## rhombohedral scandium tungsten oxide Sc<sub>6</sub>WO<sub>12</sub> in R-3
ML-r2SCAN results
incompressibility: 186 GPa

## rhombohedral Rh-Co-Al compound Rh<sub>14</sub>CoAl in R3m
ML-r2SCAN results
shear modulus: 132 GPa

## cubic gallium arsenide GaAs in F-43m, point defect S<sub>As</sub>
ML-r2SCAN with HSE06 band edges results
remark: further charges may be stable
(0/+) level relative to the valence band maximum: 1.36 eV

## cubic zirconium technetium oxide ZrTcO<sub>3</sub> in F-43m
ML-r2SCAN results
shear modulus: 77 GPa

## non-crystalline (In<sub>2</sub>O<sub>3</sub>)<sub>0.63</sub>(Al<sub>2</sub>O<sub>3</sub>)<sub>0.29</sub>(Ga<sub>2</sub>O<sub>3</sub>)<sub>0.08</sub>
ML-r2SCAN results
remark: a learned potential made the glass
static relative permittivity: 13.6

## Pt<sub>3</sub>Os/ZrO<sub>2</sub> stack, with 7 O/nm² at the interface
ML-r2SCAN results
remark: a learned potential made the glass
work of adhesion W<sub>ad</sub> for rigid separation: 2.18 J/m^2

## LaCu<sub>2</sub>(10-11)/CaO(100) interface
ML-r2SCAN+rVV10 with HSE06 band edges results
remark: this method failed a lab check
n-type Schottky barrier: 1.53 eV

## triclinic Al<sub>2</sub>CaGeH<sub>4</sub> in P1
ML-r2SCAN results
mean κ<sub>lat</sub> at 300 K with no phonon–isotope scattering (r2SCAN phonon BTE): 3.4 W/(m K)

## orthorhombic ruthenium gallium arsenide RuGaAs in Pnma
ML-HSE06 results
estimated electronic band gap: 0.00 eV

## non-crystalline (SiO<sub>2</sub>)<sub>0.837</sub>(Y<sub>2</sub>O<sub>3</sub>)<sub>0.163</sub>
an ML model of a learned potential results
ρ: 3.02 g/cm3

## Na5GeP3 in P21/c, C on P's site
ML-HSE06 results
remark: further charges may be stable
(-/0) level relative to the valence band maximum: 0.85 eV

## cubic magnesium mercury sulfide MgHg<sub>3</sub>S<sub>4</sub> in P-43m, single Hg ↔ Mg site swap, charge: 0
ML-r2SCAN+rVV10 results
close anti-site pair energy: 0.00 eV

## monoclinic C<sub>6</sub>H<sub>8</sub>CdN<sub>10</sub>S<sub>2</sub> in P2<sub>1</sub>/c
ML-r2SCAN+rVV10 results
incompressibility: 19.2 GPa

## tetragonal Y-Sc-Ag compound Y<sub>4</sub>ScAg<sub>5</sub> in P4/mmm, (103) surface plane
ML-r2SCAN results
DFT-r2SCAN COOH adsorption energy: -2.79 eV

## Ge4Ga3Al5O16 in R32
ML-HSE06 results
static dielectric constant ε<sub>0</sub>: 8.1

## non-crystalline Ge<sub>47</sub>Si<sub>22</sub>Se<sub>31</sub> (at.%)
ML-r2SCAN+D3 results
remark: a learned potential made the glass
estimated electronic gap not counting tail states: 1.39 eV